Estimated by a model fitted to DFT

formula & space group & case & functional & remark & result \\
\hline
beta-gallium oxide & - & Re replacing Ga adjacent to P replacing Ga & ML-HSE & shallow levels aren't counted & transition level above valence band (+2/+1) 3.53 eV \\
diamond cubic Si & Fd-3m & Ag on Si's site next to interstitial Li & surrogate HSE & shallow levels aren't counted & transition level above valence band (-1/-2) 1.12 eV \\
ordered Hf0.5Zr0.5O2 & Pc & Te replacing O adjacent to La replacing Hf, alloy in an ordered configuration & ML-predicted HSE & shallow levels aren't counted & transition level above valence band (+5/+3) 1.04 eV \\
cubic ceria & - & Ge replacing Ce adjacent to C replacing O & ML-estimated HSE & shallow levels aren't counted & transition level above valence band (+2/0) 2.69 eV \\
HfO2 & Pca21 & F on O's site next to Se on O's site & ML-HSE & shallow levels aren't counted & transition level above valence band (+7/+5) 0.43 eV \\
alpha-quartz GeO2 & P3121 & Mg on Ge's site next to interstitial K & ML-estimated HSE & shallow levels aren't counted & transition level above valence band (+1/0) 2.11 eV \\
4H-silicon carbide & - & S replacing Si adjacent to S replacing C & ML-HSE & shallow levels aren't counted & transition level above valence band (+2/+1) 2.31 eV \\
α-alumina & - & S replacing O adjacent to Be replacing Al & ML-estimated HSE & shallow levels aren't counted & transition level above valence band (0/-1) 2.43 eV \\
β-silicon nitride & - & Ge replacing Si adjacent to Fe replacing Si & ML-predicted HSE & shallow levels aren't counted & transition level above valence band (-2/-4) 5.45 eV \\
alpha-quartz silica & - & Zn replacing Si adjacent to N replacing O & ML-estimated HSE & shallow levels aren't counted & transition level above valence band (+2/+1) 1.12 eV \\
zinc-blende Si0.5Ge0.5 & - & N interstitial adjacent to Ga replacing Si, alloy in an ordered configuration & ML-estimated HSE & shallow levels aren't counted & transition level above valence band (0/-1) 0.62 eV \\
wurtzite gallium nitride & - & interstitial N adjacent to Cd replacing Ga & ML-predicted HSE & shallow levels aren't counted & transition level above valence band (0/-1) 2.66 eV \\
InGaZnO4 (IGZO) & P2/m & F replacing O adjacent to As replacing Zn, alloy in an ordered configuration & estimated HSE & shallow levels aren't counted & transition level above valence band (+2/0) 2.9 eV \\
cubic scandium oxide & - & Si replacing Sc adjacent to S replacing O & ML-HSE & shallow levels aren't counted & transition level above valence band (+1/-1) 5.08 eV \\
baddeleyite (zirconia) & - & Sc replacing Zr adjacent to P replacing Zr & ML-HSE & shallow levels aren't counted & transition level above valence band (+1/0) 0.71 eV \\
MgO (magnesium oxide) & Fm-3m & Be interstitial adjacent to Ga replacing Mg & surrogate HSE & shallow levels aren't counted & transition level above valence band (+3/+1) 4.22 eV \\
α-tin monoxide & - & Mn interstitial adjacent to an O vacancy & ML-estimated HSE & shallow levels aren't counted & transition level above valence band (+3/+2) 0.15 eV \\
h-BN & P63/mmc & In on B's site next to interstitial Be & surrogate HSE & shallow levels aren't counted & transition level above valence band (-1/-2) 5.53 eV \\
alpha-beryllium oxide & - & Be vacancy adjacent to Nb replacing Be & ML-HSE & shallow levels aren't counted & transition level above valence band (+1/0) 3.64 eV \\
C (carbon) & Fd-3m & Cr interstitial adjacent to a Be interstitial & surrogate HSE & shallow levels aren't counted & transition level above valence band (+1/0) 3.68 eV \\
2H-molybdenum disulfide & - & Mo vacancy adjacent to Hf replacing Mo & ML-estimated HSE & shallow levels aren't counted & transition level above valence band (-2/-3) 1.23 eV \\
w-aluminum nitride & - & Li interstitial adjacent to Li replacing Al & ML-predicted HSE & shallow levels aren't counted & transition level above valence band (+1/0) 0.58 eV \\
cubic zinc sulfide & - & Ga replacing Zn adjacent to Ag replacing Zn & estimated HSE & shallow levels aren't counted & transition level above valence band (+1/0) 0.25 eV \\
diamond-cubic Ge & Fd-3m & interstitial Be next to interstitial F & surrogate HSE & shallow levels aren't counted & transition level above valence band (+1/-1) 0.69 eV \\